Estimates, from a fitted model

For each compound: ML-estimated thermal conductivity λ [W/(m K)]; ML-estimated formation enthalpy per atom [eV per atom]; ML-estimated Debye temperature [K]
HgSbSe$_{3}$, 0.55 -0.23 150
SnNa$_{14}$Cs$_{2}$Te$_{10}$, 0.79 -1.00 164
Li2Sn2P2S9, 1.21 -0.66 247
FeLu$_{3}$O$_{6}$, 5.1 -3.33 404
PbAgSe$_{2}$, 1.54 -0.30 153
LiAl0.36S0.64, 7.1 -1.20 445
Be$_{2}$SrSb$_{2}$, 6.7 -0.46 297
GaBa$_{3}$Sb$_{3}$, 0.86 -1.03 182